At the ML-r2SCAN+rVV10 level, amorphous (ZrO2)0.837(Y2O3)0.099(Al2O3)0.064 (remark: a learned potential made the glass) shows a density of 5.26 g/cm³.